Estimated by a model fitted to DFT

We ran surrogate r2SCAN+rVV10 on orthorhombic BaZnF4(110) covered by orthorhombic K2PtS2(011) and found that its work of separation (WoS) is 0.83 J/m².

When Im-3m Li(110) on Fm-3m DyH2(111) is calculated with surrogate r2SCAN+rVV10, the work of separation (WoS) is 0.97 J/m².

When Pm-3m NbRh3(111) on I4/mcm TiSb2(112) is calculated with surrogate r2SCAN+rVV10, the work of separation (WoS) is 3.31 J/m².

When trigonal SrMg2N2(0001) covered by orthorhombic Mo2C(101) is calculated with surrogate r2SCAN+rVV10 (remark: this method failed a lab check: work of separation), the work of separation (WoS) is 2.59 J/m².

We ran surrogate r2SCAN+rVV10 on P-6m2 LiPd(10-10) on I4/mmm Pt2Si(101) and found that its work of separation (WoS) is 2.85 J/m².

We ran surrogate r2SCAN+rVV10 on monoclinic Pt3Si(10-1) covered by cubic HfC(100) and found that its work of separation (WoS) is 2.84 J/m².

When bcc Mo(100) covered by monoclinic NbTe2(20-1) is calculated with surrogate r2SCAN+rVV10, the work of separation (WoS) is 2.35 J/m².

When cubic TiPtGe(100) covered by hexagonal V2AlC(0001) is calculated with surrogate r2SCAN+rVV10 (remark: this method failed a lab check: work of separation), the work of separation (WoS) is 4.1 J/m².

When orthorhombic AgCuS(010) covered by cubic CsPbF3(110) is calculated with surrogate r2SCAN+rVV10, the work of separation (WoS) is 0.5 J/m².

When orthorhombic CrB(010) covered by tetragonal TiAlN2(001) [rock salt (100)] is calculated with surrogate r2SCAN+rVV10, the work of separation (WoS) is 6.44 J/m².

We ran surrogate r2SCAN+rVV10 on fcc Cu(111) covered by hexagonal NdGa2(10-11) and found that its work of separation (WoS) is 2.53 J/m².

We ran surrogate r2SCAN+rVV10 on bcc Nb(111) covered by rhombohedral Bi(0001) and found that its work of separation (WoS) is 2.22 J/m².